Learned estimates of DFT results for materials that may not exist (not simulated directly):

Crystal	Symmetry	Case	Method	Remark	Result
Y3IrPd2	Cmmm	(010) surface	ML-DFT-r2SCAN	-	work function 3.28 eV
amorphous tin gallium indium zinc oxide (Sn₀.₅Ga₀.₃₅In₀.₁Zn₀.₀₅O₁.₇₂₅)	-	-	ML-r2SCAN+rVV10	a learned potential made the glass	dens. 6.23 g cm⁻³
Fe₂GaIn₂MnO₉	P1̄	-	ML-r2SCAN+U	-	electronic part of the relative permittivity (εel) 5.22
Ga₇CoSi₈O₂₈	P1	-	ML-r2SCAN+U	without LO-TO splitting	highest-frequency Γ mode without LO–TO splitting 1158 cm⁻¹
P-62m Pd2Si(11-21) on F-43m AlAs(110)	-	-	ML-r2SCAN+rVV10	this method failed a lab check	work of separation W_sep 1.42 J/m2
single-layer ZrS₃/Re (0001)	-	-	ML-r2SCAN+rVV10 with HSE06 band edges	this method failed a lab check	n-type SBH 0.08 eV
amorphous zinc silicon indium tin oxide (Zn₀.₇₅Si₀.₁In₀.₁Sn₀.₀₅O₁.₂)	-	-	ML-r2SCAN+rVV10	a learned potential made the glass	energy of formation from the elements -1.79 eV atom⁻¹
ZnSnBi₁₂Y₂O₂₄	R3̄	-	ML-DFT-r2SCAN	-	compression modulus 59 GPa
InAgO₂	P6₃/mmc	(101̄0) surface, from the bulk band edges	ML-DFT-r2SCAN	-	ionization potential (IP) 5.84 eV
V₄CdMgO₁₂	Cmmm	(010) surface	ML-DFT-r2SCAN	-	ionization potential (IP) 8.51 eV
InMg₂LuI₃Br₇	C2	-	ML-DFT-HSE06	-	predicted band gap 3.23 eV
AgCd₇YNd₂Ca₂	P4mm	-	ML-DFT-r2SCAN	-	formation energy from the elements -0.36 eV atom⁻¹
CoAl (110) on a WB (112) (α-MoB structure) substrate	-	-	ML-r2SCAN+rVV10	this method failed a lab check	work of separation W_sep 4.01 J/m2
SrZr₀.₂₅Sn₀.₇₅O₃–KTaO₃ heterointerface on a (001) K₀.₅Ag₀.₅Ta₀.₇₅Sb₀.₂₅O₃ substrate	-	-	an ML model of a dielectric-dependent hybrid+SOC	this method failed a lab check	valence band lineup (SrZr₀.₂₅Sn₀.₇₅O₃ measured from KTaO₃) -0.41 eV
a-Si-Ti-O (cation ratio Si:Ti = 60:40)	-	-	an ML model of a learned potential	-	dens. 2.73 g cm⁻³
monoclinic ScNbO₄ (010) covered by rhombohedral RhF₃ (011̄2)	-	-	ML-r2SCAN+rVV10	this method failed a lab check	work of separation W_sep 1.45 J/m2
amorphous tantalum silicon oxide (Ta₀.₈₁Si₀.₁₉O₂.₄₀₅)	-	-	ML-r2SCAN+rVV10	a learned potential made the glass	energy of formation from the elements -3.01 eV atom⁻¹
Pd(001) on K-ended KMgF3(001) (cubic perovskite structure)	-	-	ML-r2SCAN+rVV10 with HSE06 band edges	-	n-type SBH 5.69 eV
bcc Ca	-	dilute Mn dopant	ML-DFT-r2SCAN	-	enthalpy of dissolution of the solute from its elemental form 0.73 eV
Pb₄GeTe₅	R3̄m	(011̄5) surface	ML-DFT-r2SCAN	-	surface energy γ 0.25 J/m2
Cd₄OS₃	Pmn2₁	substitutional fluorine on the sulfur site, at the defect's most favorable μ limit	ML-r2SCAN with HSE06 band edges	further charges may be stable	E_form (EF at midgap) -0.16 eV
hexagonal BeO (101̄0) deposited on zircon-type HfSiO₄ (100)	-	-	ML-r2SCAN+rVV10 with HSE06 band edges	-	valence band lineup (BeO measured from HfSiO₄) 0.75 eV
LaZn	Pm-3m	(100) surface	ML-r2SCAN+rVV10	-	work function 3.84 eV
monolayer ZrSe3 on VSe2	-	-	ML-r2SCAN+rVV10	-	ideal work of separation (unrelaxed) 0.30 J/m2
Rh (001) on a VSi-terminated V₃Si (001) (A15 structure) substrate	-	-	ML-r2SCAN+rVV10	this method failed a lab check	work of separation W_sep 5.70 J/m2
β-AlIn₀.₂₅Ga₀.₇₅O₃–β-Ga₂O₃ heterointerface on a (010) β-Al₁.₂₅Ga₀.₇₅O₃ substrate	-	-	an ML model of a dielectric-dependent hybrid+SOC	this method failed a lab check	conduction band lineup (β-Ga₂O₃ measured from β-AlIn₀.₂₅Ga₀.₇₅O₃) -0.62 eV
LaH₂/Si (001) interface, with interfacial P	-	-	ML-r2SCAN with HSE06 band edges	this method failed a lab check	n-type SBH 0.10 eV
Pm-3m CsPbF3(110) on R-3m GaGeTe(0001)	-	-	ML-r2SCAN+rVV10	this method failed a lab check	work of separation W_sep 0.21 J/m2
CuHfGeAs	P4/nmm	(111) surface	ML-r2SCAN+rVV10	-	work function 4.43 eV
Co₂CuAs₂	P2₁/m	-	ML-r2SCAN+rVV10	-	formation energy from the elements -0.06 eV atom⁻¹
crystalline Tl3Si on amorphous ZrO2	-	-	ML-DFT-r2SCAN	a learned potential made the glass	work of separation W_sep without relaxation 0.62 J/m2
AcLaThCuO6	P-1	(1-10) surface, from the bulk band edges	ML-DFT-r2SCAN	-	ionization potential (IP) 4.65 eV